Surrogate-model predictions

corundum (Al₂O₃), Fe–Lu defect pair (Fe_Al–Lu_Al) | ML-estimated HSE06 | binding energy Eb for (Fe_Al–Lu_Al) (q = -1) formed from Fe_Al (q = -1) + Lu_Al (q = 0) (> 0 is attractive): 0.23 eV
4H-SiC [P6₃mc], Be–Zr defect pair (Be_Si–Zr_C) | estimated HSE06 (remark: shallow levels aren't counted) | (0/-1) level relative to the valence band maximum: 1.83 eV
wurtzite GaN [P63mc], C on N's site next to interstitial Cu | ML-predicted HSE06 | binding energy Eb for Fermi level in the middle of the gap (> 0 is attractive): 1.05 eV
cuprite (Cu₂O), Zr–vacancy defect pair (Zr_Cu–V_O) | ML-estimated HSE06 (remark: shallow levels aren't counted) | (+1/0) level relative to the valence band maximum: 1.45 eV
fcc Pt [Fm3̄m], migration of the Sn_Pt–V_Pt pair | surrogate r²SCAN | migration barrier: 1.44 eV
cubic InP [F4̄3m], O–Cu defect pair (O_P–Cuᵢ) | estimated HSE06 | binding energy Eb for (O_P–Cuᵢ) (q = +2) formed from O_P (q = +1) + Cuᵢ (q = +1) (> 0 is attractive): -0.11 eV
h-BN [P63/mmc], C on B's site next to interstitial Fe | ML-estimated HSE06 | binding energy Eb for Fermi level at the valence band maximum (> 0 is attractive): -1.81 eV
zinc-blende BAs [F4̄3m], Cr interstitial migration, q = 0 | ML-r²SCAN | migration barrier: 2.48 eV